Surrogate-model predictions

ML-estimated r2SCAN+rVV10 predicts that half-Heusler TaRuSb (110) grown on monoclinic Sr2B2O5 (001) has a work of separation of 1.33 J m-2.
ML-estimated r2SCAN+rVV10 gives rock-salt InTe (110) grown on orthorhombic YAlO3 (100) (remark: this method failed a lab check: work of separation) a work of separation of 0.66 J m-2.
ML-estimated r2SCAN+rVV10 gives Cmc21 Cs2Se3(110) on R-3m RbYS2(0001) a work of separation of 0.39 J m-2.
ML-estimated r2SCAN+rVV10 gives hexagonal BeO (10-10) grown on rhombohedral TlBiTe2 (01-12) a work of separation of 0.49 J m-2.